| Compound | Symmetry | Theory | Result |
|---|---|---|---|
| EuCu2SiSe3S | Cm, no. 8 | ML-r²SCAN | total infrared intensity 1794 km/mol |
| ZnCu5O6(201) slab | C2/m, no. 12 | ML-r²SCAN | scalar surface stress ½ Tr f (positive if tensile) 1.69 N/m |
| RuICl6 | C2/c, no. 15 | ML-r2SCAN+rVV10 | atomisation energy per atom 2.56 eV/atom |
| RbCeGe3Se6 | R-3m | ML-r2SCAN+rVV10 | ΔE to next VB (same spin) 0.041 eV |